These calculated values have been blurred a little, so none is exact

Crystal  Space group  Case  Theory  Remark  Binding energy (positive if they attract) (between neutral defects) [eV]
monoclinic ZrO2  P21/c  Ge at a site normally held by Zr adjacent to Ca on the Zr sublattice  approximate HSE06  the host may rearrange around Ca_Zr–Ge_Zr(0); the host may rearrange around Ca_Zr(0)  0.35